Estimated by a model fitted to DFT

Within ML-estimated HSE06, a nearest-neighbor pair of a K atom at an interstitial site and a Ca atom occupying a Zr site in monoclinic ZrO2 is found to have a fixed-charge binding energy for Ca_Zr(0) + K_i(+1) → Ca_Zr–K_i(+1) of 0.42 eV.